Estimated by a model fitted to DFT

Within ML-HSE06, the (Al_Sc–Sr_Sc) defect complex in cubic scandium sesquioxide (remark: shallow levels aren't counted) is found to have a (+/0) charge transition level above the VBM of 0.79 eV.
The (B_C–Be_Si) defect complex in β-carborundum was studied in surrogate HSE06 (remark: shallow levels aren't counted), where its (-/2-) charge transition level above the VBM equals 2.04 eV.
Within ML-estimated HSE06, the (P_O–Cl_i) defect complex in alpha-aluminum(III) oxide (remark: shallow levels aren't counted) is found to have a (4+/3+) charge transition level above the VBM of 1.46 eV.
The (Ga_Zr–Be_i) defect complex in monoclinic hafnium zirconate (HfZrO4) in No. 7 (an ordered alloy) was studied in ML-predicted HSE06 (remark: shallow levels aren't counted), where its (2+/+) charge transition level above the VBM equals 0.42 eV.
The (Ba_Ga–F_N) defect complex in gallium mononitride (GaN) was studied in ML-predicted HSE06 (remark: shallow levels aren't counted), where its (2+/+) charge transition level above the VBM equals 0.1 eV.
The (Hf_Si–P_Si) defect complex in orthorhombic disilicon dinitride oxide (Si2N2O) in No. 36 was studied in estimated HSE06 (remark: shallow levels aren't counted), where its (-/3-) charge transition level above the VBM equals 6.01 eV.
The (La_In–Fe_i) defect complex in CuAu-type InGaAs2 (an ordered alloy) was studied in surrogate HSE06 (remark: shallow levels aren't counted), where its (+/0) charge transition level above the VBM equals 0.58 eV.
Within surrogate HSE06, the (F_i–Mn_i) defect complex in beta-gallium sesquioxide in No. 12 (remark: shallow levels aren't counted) is found to have a (2+/+) charge transition level above the VBM of 1.54 eV.